# Estimates from a network trained on simulations for materials that may not exist

ML-r²SCAN+rVV10 with HSE06 band edges gives an orthorhombic YCuS₂ (001)/orthorhombic BeSiN₂ (100) stack an E_v(film) - E_v(substrate) of 1.36 eV. ML-r²SCAN+rVV10 predicts that the Ni (100)–monolayer SnS interface has an unrelaxed W_sep of 2.76 J/m^2. ML-r2SCAN gives cubic HfTaB₂N (Ia3̄, No. 206) a compression modulus of 292 GPa. ML-r²SCAN+U gives rhombohedral CrSb₃(AsO₄)₆ (R3, No. 146) (remark: without LO-TO splitting) a maximum zone-center phonon frequency (no LO-TO splitting) of 1017 cm-1. ML-r²SCAN with HSE06 band edges predicts that the H-terminated diamond (111)–Nb₂AlC interface (remark: this method failed a lab check) has a Schottky barrier Φ_n of 4.80 eV. ML-r²SCAN+rVV10 gives the (102) surface of YSbSe3 (Pnma) (from the bulk band edges) an ionization potential of 5.49 eV. ML-r2SCAN predicts that orthorhombic Ca₂Cu₃ (Cmcm, No. 63) has a predicted band gap E_g of 0.00 eV. ML-r2SCAN predicts that rhombohedral Cs₂PaW₃O₁₂ (R3̄m, No. 166) has a predicted band gap E_g of 0.00 eV. ML-r²SCAN+U gives triclinic CuZnTa₄O₁₂ (P1̄, No. 2) (remark: without LO-TO splitting) a maximum zone-center phonon frequency (no LO-TO splitting) of 902 cm-1. ML-PBEsol+U gives trigonal Ba₃Fe₂HfO₈ (P3̄m1, No. 164) a static dielectric constant κ of 29.5. ML-HSE06 + SOC gives the GaAs/GaAsSb (37.5% Sb) heterojunction, (001) orientation, at the in-plane lattice constant of InP (remark: this method failed a lab check) an E_v(first layer) - E_v(second layer) of -0.18 eV. ML-r²SCAN, from the Fermi surface gives Cu3GeCl2F6 (C2/m) a ⟨ħω_p⟩ of 0.98 eV. ML-r2SCAN gives orthorhombic Sc₃Ta₄MnGe₄ (Cmmm, No. 65) an intraband plasma frequency of 2.43 eV. ML-r2SCAN gives Yb2Te (Pnma) a shear modulus of elasticity of 22.1 GPa. ML-RPBE gives the (11-20) surface of SrHfO3 (R3c) a DFT-RPBE adsorption energy E_ads of S of 0.15 eV. ML-r2SCAN gives tetragonal Hf₂Si₂SbTe (P4/nmm, No. 129) a compression modulus of 73 GPa.